Predictions of a model fitted to DFT for materials that may not exist:

Calculations on BaTiS4 (space group C2/c) (at 300 K) with ML-r2SCAN+rVV10 yield a heat-capacity-weighted anharmonic phonon linewidth as a percentage of frequency of 3.36.